Estimates, from a fitted model

# ML-estimated E_g [eV]; ML-estimated static dielectric constant; ML-estimated average volume per atom [Å³]
Al0.88Ga0.12As: 2.25, 10.5, 22.6
CuGd0.93Pb0.07TeO: 1.88, 19.2, 18.98
Mg0.5Sr0.5SiP2 (I-42d, no. 122): 2.10, 13.9, 21.4
Ag0.8Cu0.2GaGeSe4: 1.85, 10.6, 24.4
Ca3Cl3BiO3 (C2/m): 3.72, 11.4, 19.94
I2O7: 3.11, 7.6, 14.39
In0.02Ga0.98N (F-43m, no. 216): 3.10, 9.6, 11.56
CsScS2: 3.18, 13.0, 25.8
V0.05Ti0.95O2: 3.11, 65, 10.73
Mg4O3: 4.71, 9.5, 10.58
CsZn2PrBr2O3 (R32): 5.11, 8.3, 24.6
Ho1.8Mn0.2SeO2: 2.78, 14.8, 16.70
GaSb0.9P0.1: 0.75, 15.7, 27.5
LiGa2AgO4: 2.97, 9.8, 11.33
Rb3Nb2GeSe11: 1.48, 10.5, 29.4
Ga0.05SbIn0.95 (F-43m, no. 216): 0.22, 17.0, 33.9
PbW0.98Ir0.02O4: 3.94, 27.0, 15.00
ZnC2N3H2F: 4.65, 5.4, 11.12
K4NaInTe3Se: 2.26, 8.2, 36.5
CsCl0.95Br0.05: 7.93, 6.8, 35.9
RbBi3Br2O4: 2.88, 25.2, 22.0
GeI1.7S0.3: 2.09, 19.2, 33.9
Li6.3K0.7VN4: 2.54, 12.8, 10.38
TmP2BiO8: 4.38, 16.9, 12.94